Estimates from a network trained on simulations for known or invented materials (not calculations).

ML-r2SCAN run on ZrCo4Si3 (space group P4/mmm) finished: plasma frequency = 4.3 eV
ML-r2SCAN run on amorphous La43Al30Si27 oxide (remark: a learned potential made the glass) finished: formation energy = -3.4 eV atom⁻¹
ML-r2SCAN+rVV10 run on Tm (space group Cmmm), (201) surface finished: work function = 3.3 eV
ML-r2SCAN+U run on gallium molybdenum oxide (GaMoO4) (space group P21/c, No. 14) finished: electron band mass = 2.0 m_0
ML-DD-RSH-CAM run on Sb2S2Se (space group R-3m, No. 166), vacant Se site (Va_Se) (remark: further charges may be stable) finished: (+/0) CTL above the VBM = 0.5 eV
ML-r2SCAN run on rubidium magnesium chloride (Rb2MgCl4) (space group Pbam, No. 55) finished: static dielectric constant ε0 = 7
ML-HSEsol run on TlAgKCsF6 (space group P-1, No. 2) finished: formation energy from the elements = -2.2 eV atom⁻¹
ML-r2SCAN+rVV10 run on GeSeO (space group I4/mmm), (105) surface, from the bulk band edges finished: ionization potential (IP) = 6.3 eV